Estimates, from a fitted model

For each compound: ML-estimated band gap [eV]; ML-estimated nanoindentation hardness [GPa]; ML-estimated room-temperature thermal conductivity [W/(m K)]
NaRb(PSe4)2: 2.23 1.01 0.76
ScCu2SbO6: 2.51 9.1 4.66
Zr0.2Ta1.8N3.03O0.12: 1.67 19.5 6.0
Rb1.56Li2.44Nb11O30: 3.52 6.4 1.84
FeI2.3Br0.7O9: 2.31 2.63 1.56
CsIn(SeO3)2: 4.59 2.35 1.49
CdY2Ga2Se7: 2.20 3.31 0.88
Rb2GeI0.28Cl5.72: 3.17 0.97 0.69